Machine-learning estimates for materials that may not exist (not first-principles results)

crystal  space group  theory  Debye temperature [K]
Ta6Ir7Ga16  Fm-3m  ML-r²SCAN  299
ordered AuIn0.5Al0.5  Pmm2  ML-r²SCAN  188
ordered Mg0.5Zn0.5Mn2Al9  P6/mmm  ML-r²SCAN  528
La3Gd3S8  P-31m  ML-r²SCAN  272
Sc5FeRu4  P4/mmm  ML-r²SCAN  367
BeRuSi2  P4/nmm  ML-r²SCAN  671
TlCr3S5  C2/m  ML-r²SCAN  332
LiCuP3Se9  P212121  ML-r²SCAN  161
KBrF6  R-3m  ML-r²SCAN  229
Nb3WNi4  Pm  ML-r²SCAN  371
CdMn2V2O8  P-3m1  ML-r²SCAN+U  403
Ni13Ga9  Pnna  ML-r²SCAN  416
KGaGeSe4  Pnnm  ML-r²SCAN+rVV10  176
ErAuSn  Cmc21  ML-r²SCAN  235
Y4Ge3  I-43d  ML-r²SCAN  325
ScMnAu6  P4/mmm  ML-r²SCAN  181